ML-r2SCAN+rVV10 shifted to the HSE06 gap gives rhombohedral CsLaSeS (R3m) a photovoltaic efficiency limit of a 0.5 μm film from direct optical transitions of 1.6 %.
ML-r2SCAN+rVV10 shifted to the HSE06 gap predicts that orthorhombic MgSbSe$_{2}$At (Pmmm) has an estimated E$_{onset}$ − E$_{g}$ of 0.356 eV.
ML-r2SCAN predicts that tetragonal Pd$_{4}$Cr$_{4}$Ga (I4/mmm) has a Fermi-level density of states g(E$_{F}$) in the presence of SOC of 0.589 per eV per atom.
ML-r2SCAN predicts that tetragonal Sr$_{2}$Pd$_{3}$AgGa$_{4}$ (P$\bar{4}$m2) has a bare intraband plasma frequency ħω_p of 4.95 eV.